Estimates from a network trained on simulations for materials that may not exist (not simulated directly).

According to ML-r2SCAN shifted to the HSE06 gap, AlGe2N3 (Pmn21) has a n<sub>c</sub>(589 nm) of 2.39. According to ML-r²SCAN, CuAlSn2 (Ama2) has a ⟨ε<sub>2</sub>^inter⟩ (800–2500 nm) of 52.7. At the ML-r²SCAN level, V<sub>N</sub><sup>0</sup> in KPr<sub>2</sub>(CN<sub>2</sub>)<sub>2</sub>F<sub>3</sub> (#15) (N-rich) shows a defect formation energy (no ionic relaxation) of 3.79 eV. According to ML-r²SCAN, Fr<sub>2</sub>RbScF<sub>6</sub> (#225) has a r2SCAN band gap without spin-orbit coupling of 7.31 eV. At the ML-r2SCAN with HSE06 band edges level, F<sub>S</sub> in Li<sub>2</sub>Ga<sub>2</sub>Se<sub>3</sub>S (#5) (growth conditions most conducive to defect formation) (remark: further charges may be stable) shows a ΔE<sub>f</sub>(q = -1) with the Fermi energy at the VBM of 3.82 eV. At the ML-r²SCAN level, CdInGaF<sub>6</sub> (#149) shows a m*<sub>DOS</sub> (electrons) of 0.83 m_e. At the ML-HSE level, K<sub>6</sub>H<sub>3</sub>IF<sub>2</sub> (#12) shows an estimated lowest direct bandgap of 4.85 eV. At the ML-r²SCAN level, Na2RbF4 (P21/c) shows a phonon free energy at 298 K of -14 meV atom⁻¹. At the ML-r²SCAN level, V<sub>3</sub>Mn<sub>2</sub>Sn (#123) shows an rms electron group velocity at E<sub>F</sub> of 3.06 ×10⁵ m/s. At the ML-r²SCAN level, LuNiSi (#189) shows a plasma frequency along the direction where it is lowest of 3.09 eV. According to ML-r²SCAN, Tm4Zn4Ru3Au15 (I-4) has an elastic stiffness constant C<sub>33</sub> of 192 GPa. According to ML-r2SCAN+U, AcCu3Ni4O12 (Im-3) has an elastic stiffness constant C<sub>12</sub> of 135 GPa. At the ML-r2SCAN+rVV10 with HSE06 band edges level, vanadium at the bismuth position in Bi<sub>2</sub>S<sub>3</sub> (#166) (growth conditions most conducive to defect formation) (remark: further charges may be stable) shows a ΔE<sub>f</sub>(q = +2) with the Fermi energy at the VBM of -0.10 eV. At the ML-r²SCAN level, Sr2CaAg4Ga3 (P-4m2) shows a SOC-corrected cohesive energy of 2.89 eV/atom. According to ML-r2SCAN with HSE06 band edges, Cr<sub>Ga</sub> in Ag<sub>2</sub>Ga<sub>2</sub>Se<sub>3</sub>S (#5) (growth conditions most conducive to defect formation) (remark: further charges may be stable) has a ΔE<sub>f</sub>(q = -1) with the Fermi energy at the VBM of 2.64 eV. At the ML-DD-RSH-CAM level, Mn<sub>Zn</sub> in CaZn<sub>2</sub>N<sub>2</sub> (#164) (remark: further charges may be stable) shows a donor ionization energy (1+/0) of 1.28 eV. According to ML-r²SCAN, ZrTi<sub>2</sub>CuH (#123) has an ε<sub>2</sub>^inter(1.25 eV) of 30.6. At the ML-r2SCAN+U level, CrHf<sub>2</sub>O<sub>6</sub> (#59) shows a magnetization of 0.225 T. At the ML-r2SCAN with HSE06's shift level, non-crystalline 29In<sub>2</sub>O<sub>3</sub>·47.7SnO<sub>2</sub>·23.2ZnO (remark: a learned potential made the glass; this method failed a lab check) shows a refractive index at 633 nm of 2.110. According to ML-r2SCAN+rVV10, La<sub>10</sub>Mn<sub>5</sub>Te<sub>8</sub>S<sub>12</sub> (#8) has a maximum magnetic moment on an individual atom of 4.3 μ_B. According to ML-r²SCAN, BaAg2OsF8 (P2/m) has an elastic stiffness constant C<sub>66</sub> of 15.8 GPa. According to ML-r2SCAN with HSE06 band edges, Mn on In's site in In4C2TeO (I-4) (remark: further charges may be stable) has a donor ionization energy (1+/0) of 0.52 eV. According to ML-r²SCAN, BeAl<sub>3</sub>Pd<sub>12</sub> (#123) has a universal elastic anisotropy (A<sub>U</sub>) of 2.57. At the ML-r²SCAN level, Cr2Rh3Pt3 (Pmmm) shows a slope of ln(magnetic moment) vs. ln(volume) of 1.24. At the ML-r2SCAN shifted to the HSE06 gap level, RbGeB<sub>3</sub>O<sub>7</sub> (#33) shows an ideal solar cell efficiency for a 0.5 μm thick absorber with direct absorption only of 0.0 %. According to ML-r2SCAN+rVV10 shifted to the HSE06 gap, BaAg<sub>2</sub>GeSe<sub>3</sub>S (#1) has a refractive index at 589 nm of 2.84. According to ML-r²SCAN, Ag2Sn23S2O49 (P1) has a bandgap pressure coefficient α<sub>P</sub> of 27 meV/GPa. At the ML-r²SCAN level, Y<sub>4</sub>O<sub>7</sub> (#2) (temp. 300 K) shows a Λ<sub>median</sub> of heat-carrying phonons of 39 nm. At the ML-r2SCAN+rVV10 shifted to the HSE06 gap level, C<sub>10</sub>H<sub>7</sub>Br<sub>2</sub>NO<sub>2</sub> (#2) shows a static refractive index n(0) of 1.87. According to ML-r2SCAN+U, Sr<sub>4</sub>FeSbO<sub>8</sub> (#65) has a m*<sub>DOS</sub> (electrons) of 10.0 m_e. At the ML-r²SCAN level, Y3RhPd2InSn2 (Amm2) shows a colour parameter L* of 74.6. According to ML-r2SCAN+rVV10, La<sub>4</sub>Bi<sub>2</sub>AsN<sub>2</sub> (#12) has an elastic stiffness constant C<sub>13</sub> of 21 GPa.